Rough figures, taken from calculations and perturbed at random.

For reference, the approximate HSE06 + SOC shift in the Schottky barrier for electrons for the Ga-on-Si substitution with 1 Ti, 2 Ge and 2 Si neighbours at the a-Ti₀.₃₃(Si,Ge)0.67-on-Si₀.₅Ge₀.₅ contact (layer 1, site 2, sample 2) is 0.1 eV.
Using approximate r2SCAN, we find that the highest TS energy among impurity hops for V_{Ag}-mediated Cu_{Ag} diffusion in Ag (Fm-3m, No. 225, fcc) is about 0.8 eV.
The approximate r2SCAN+rVV10 with HSE06 band edges functional places the hole barrier from NdPO₄ into LuVO₄ for monoclinic NdPO₄(001)/tetragonal LuVO₄(100) (remark: 4f levels left out) at -0.3 eV.
For a system consisting of Rh with Cl in solid solution (650 K), the approximate r2SCAN E_seg at the most stable site is about -1.78 eV.
Approximate r2SCAN+rVV10 with HSE06 band edges predicts the electron barrier from SnS₂ into PtTeS for 1L-PtTeS/1L-SnS₂ to be -0.2 eV.
Note on the Zr-vacancy pair (Zr_{Y}–V_{Y}) in cubic Y₂O₃ (Ia-3, No. 206) (remark: the host may rearrange around Zr_Y–v_Y(+1)): (2-/+) level relative to the valence band maximum with approximate PBE0 is 2.08 eV.
[approximate HSE06] The association energy (positive if bound) for Si_{Y}⁻ + Si_{Y}⁺ -> (Si_{Y}–Si_{Y})⁰ for the Si-Si pair (Si_{Y}–Si_{Y}) in cubic Y₂O₃ (Ia-3, No. 206) (remark: the host may rearrange around Si_Y–Si_Y(0)) is 1.43 eV.
Property: minimum energy found with respect to the nearest pair for charge 0 and defect–defect distance 4.7 Å; system: Be on Ga's site next to Se on As's site in zinc-blende GaAs (F-43m); approximate r2SCAN value: -0.02 eV.
The hole barrier from WSi₂N₄ into HfS₂ for HfS2 on WSi2N4 (remark: this method failed a lab check: barrier for holes), according to approximate r2SCAN+rVV10 with HSE06 band edges, is 1.1 eV.
The approximate r2SCAN+rVV10 prediction for the work of separation W_sep of orthorhombic NiSb₂(010) on a 4H SiC(11-20) substrate (remark: this method failed a lab check: work of separation) is about 2.09 J/m2.
Modelling rhombohedral KBiS₂(11-20)/hexagonal CdBr₂(0001) [4H polytype] with approximate r2SCAN+rVV10 with HSE06 band edges, one finds that the hole barrier from KBiS₂ into CdBr₂ is 2.3 eV.
Method: approximate HSE06; property: association energy (positive if bound) for Hf_{In}⁺ + Hf_{In}⁺ -> (Hf_{In}–Hf_{In})²⁺; structure: the Hf-Hf pair (Hf_{In}–Hf_{In}) in InGaZnO₄ (indium gallium zinc oxide) (P2/m, No. 10, ordered mixed crystal); value: about -0.36 eV.
Density functional theory with approximate r2SCAN puts the metastable (-/0) level relative to the valence band maximum for the N-vacancy pair (N_{O}–V_{Zn}) in InGaZnO₄ (indium gallium zinc oxide) (P2/m, No. 10, ordered mixed crystal) (remark: the host may rearrange around N_O–v_Zn(0); N_O–v_Zn can rearrange into a lower defect) at about 2.32 eV.
For Al with Br in solid solution (550 K), we find the approximate r2SCAN free energy of solute segregation to grain boundaries to be -1.5 eV.
Based on approximate HSE06, the association energy (positive if bound) for neutral pair from neutral constituents for the Cd-Se pair (Cd_{In}–Se_{P}) in zinc-blende InP (F-43m, No. 216) is estimated at 2.23 eV.
